## AlHgSbTe (space group No. 160)
ML-r²SCAN+rVV10, quasi-harmonic to first order results
average linear CTE at 300 K (r2SCAN): 4.9 10⁻⁶/K

## Er3Si5/CdTe(001) Schottky junction
ML-r²SCAN with HSE06 band edges results
remark: this method failed a lab check; 4f levels left out
Φ_Bn: 0.18 eV

## In0.5Ga0.5P/Si0.875Ge0.125 on Si0.75Ge0.25(001)
ML-HSE06 + spin-orbit coupling results
remark: this method failed a lab check
barrier height for holes going from In0.5Ga0.5P to Si0.875Ge0.125: -0.08 eV

## Ta15Ti7Mn4C21 (space group C2/m)
ML-DFT-r2SCAN results
B_0: 257 GPa

## Mn3Mg10CaO14 (space group No. 97)
ML-evGW0 results
predicted band gap: 4.53 eV

## AuCuAlCaS4 (space group No. 6)
ML-r²SCAN+rVV10 results
shear modulus of elasticity: 19.5 GPa

## Li2CuTaSe2S2 (space group Pmn21)
ML-DFT-r2SCAN results
B_0: 23.4 GPa

## TiCo3S5 (space group No. 12), (101)-oriented surface
ML-DFT-r2SCAN results
surface energy: 0.60 J/m^2

## TaCoB (space group Pnma)
ML-DFT-r2SCAN results
ρ(300 K): 54 micro-ohm cm

## SrHg(100)/LiF(100) interface
ML-r²SCAN+rVV10 with HSE06 band edges results
remark: this method failed a lab check
Φ_Bn: 4.89 eV

## SrS2 (strontium disulfide) (space group No. 140)
ML-DFT-r2SCAN results
remark: without LO-TO splitting
highest optical phonon frequency at Γ: 469 cm⁻¹

## crystalline Sb3Zr on top of a-HfO2
ML-DFT-r2SCAN results
remark: a learned potential made the glass; this method failed a lab check
WF_eff: 4.24 eV

## P63/mmc C(0001) on Pm-3m KMgF3(100)
ML-r²SCAN+rVV10 results
remark: this method failed a lab check
work of separation per unit area: 0.33 J/m^2

## VSi2 on ZnS(001)
ML-DFT-r2SCAN results
interface energy: 1.58 J/m^2

## PdSr2P (space group No. 160)
ML-DFT-HSE06 results
predicted band gap: 0.00 eV

## Al7Ag2LaMg2 (space group No. 166)
ML-DFT-r2SCAN results
plasma frequency: 4.58 eV

## amorphous SiO2/HfO2 with an oxide layer of 75% Nd and 25% La
ML-DFT-r2SCAN results
remark: a learned potential made the glass; this method failed a lab check; the HfO2 is largely crystalline
ΔV_T: -0.597 V

## Ag2Sc2ZrS6 (space group P-31m)
ML-r²SCAN+rVV10 results
predicted band gap: 1.19 eV

## Sc5Ti3PdSeN10 (space group P1)
ML-DFT-r2SCAN results
remark: without LO-TO splitting
highest optical phonon frequency at Γ: 703 cm⁻¹

## Ni16Fe6As7 (space group No. 225), (100)-oriented surface
ML-DFT-r2SCAN results
work function φ: 4.75 eV

## amorphous Hf36Si32Sr23Al9 oxide
ML-r²SCAN with HSE06's shift results
remark: a learned potential made the glass; this method failed a lab check
predicted Tauc optical gap: 5.94 eV

## a-Te46Si23Ge12Se10Sb9
an ML model of a learned potential results
mass per unit volume: 4.55 g/cm3

## Ag(001) on La2SiO5(−101) (X1 oxyorthosilicate structure)
ML-r²SCAN+rVV10 results
remark: this method failed a lab check
interface separation energy: 0.73 J/m^2

## Al4ThC4 (space group No. 164)
ML-DFT-r2SCAN results
B_0: 164 GPa